Approximate values from a learned model for materials that may not exist (not first-principles results).

ML-r²SCAN with HSE06 band edges run on rhombohedral Al6TeO12 (R-3), Al interstitial (Al_{i}), in the growth that favours it most (remark: further charges may be stable) finished: formation energy ΔE_f with the Fermi level at the center of the bandgap = 5.03 eV
an ML model of the study of a defect (r²SCAN, against HSE06's band edges) run on monoclinic Al3TeS2 (Cm), Sb interstitial (Sb_{i}) (remark: further charges may be stable) finished: ΔH_f of the defect at E_F = E_VBM + E_g/2 in its most favorable growth limit = 2.16 eV
ML-r²SCAN with HSE06 band edges run on trigonal ordered ZnSe0.5S0.5 (P3m1), Se vacancy (V_{Se}), in the growth that favours it most (remark: further charges may be stable) finished: formation energy ΔE_f with the Fermi level at the center of the bandgap = 1.84 eV
ML-r²SCAN with HSE06 band edges run on triclinic B4Hf3O12 (P-1), Hf-on-B antisite defect (Hf_{B}), in the growth that favours it most (remark: further charges may be stable) finished: formation energy ΔE_f with the Fermi level at the center of the bandgap = 1.20 eV